Wherever a method is named below, the value is a machine-learned estimate of what it would give, not a calculation or measurement. Some random noise has been added.

Note on a film of Re(0001) on rutile-type TiO2(101) with a sheet density of 1.2e15 F atoms per cm² at the interface (remark: this method failed a lab check: a work of adhesion's change between two substrates): relaxed work of separation with ML-predicted r2SCAN+rVV10 is about 0.7 J/m2.
With exchange and correlation described by ML-predicted HSE06, the binding energy (drop in energy from two distant neutral defects to one neutral pair) for interstitial vanadium and the Sr_Si substitutional defect side by side in SiGe, ordered as zinc blende (the real alloy is random) is 2.16 eV.
The ML-predicted HSE06 value of the pair binding energy (neutral charge states, negative if unbound) for Bi occupying one Mo site and the vanadium adatom on neighbouring sites in monolayer MoTe2 is about 1.8 eV.
As for Ta on the Zr sublattice immediately neighbouring Li substituting for Si in ZrSiO4 (remark: all defects neutral), the defect-pair binding energy with ML-predicted HSE06 comes out at 6.0 eV.
As for the first-neighbour pair formed by an added Ta atom on top of the layer and Se on the S sublattice in monolayer WS2, the binding energy (cost of moving the two defects far apart, all species neutral) with ML-predicted HSE06 comes out at -1.2 eV.
At the ML-predicted r2SCAN+rVV10 level, the work of adhesion (energy per area to part the interface into relaxed surfaces, leaving the impurity where the energy is lower) for orthorhombic perovskite-type LaScO3(100) covered first with H impurities at 3.6e14 cm⁻² and then with Co(0001) (remark: this method failed a lab check: a work of adhesion's change between two substrates) is about 1.2 J/m².
The entry for Pd on Si(110) with the Bi-on-Si substitution at the interface (remark: an idealized interface) records the ML-predicted r2SCAN interface segregation energy (referenced to the dopant inside the semiconductor, negative if the best interface site attracts it) as -1.78 eV.
For a pair of adjacent defects in Y2O3 (Ia-3) comprising substitutional Bi on the Y site and the Ta interstitial, ML-predicted HSE06 gives the neutral-state binding energy as 2.3 eV.
The value we adopt for the ML-predicted r2SCAN relaxed interfacial work of separation of Ti-ended aluminium diboride-type TiB2(0001) coated with Sr(001), with 5.4 Si atoms per square nanometre at the boundary (remark: not checked against measurements) is 2.4 J/m2.
[ML-predicted HSE06] The stepwise interstitial binding energy for the complex formed when an extra S atom between lattice sites joins the S2V complex in silicon (remark: all defects neutral) is about 4.22 eV.
In the ML-predicted HSE06 description of one H atom in an interstitial position and the Sc interstitial on neighbouring sites in wurtzite ZnO, the binding energy (neutral pair relative to its separate neutral parts, positive if bound) is 1.4 eV.
With the ML-predicted HSE06 functional, the binding energy for the 1NN complex of Cu at an interstitial site with the Zn vacancy in zinc-blende ZnSe (remark: all defects neutral) works out to 4.02 eV.
With the ML-predicted HSE06 functional, the complex binding energy (sum of the two neutral formation energies minus that of the neutral pair) for the 1NN complex of C occupying one O site with C at a site normally held by O in Si2N2O (Cmc21) works out to 3.3 eV.
